These calculated values have been blurred a little, so none is exact

Calculations on Y on Hf's site next to Y on Hf's site in baddeleyite-type HfO2 with approximate HSE06 yield a binding energy, neutral complex from neutral partners of 0.2 eV.
Calculations on the nearest-neighbour pair of the Be_Ga substitutional defect and an interstitial H atom in wurtzite GaN with approximate HSE06 yield a binding energy (positive if they attract) (between neutral defects) of 4.47 eV.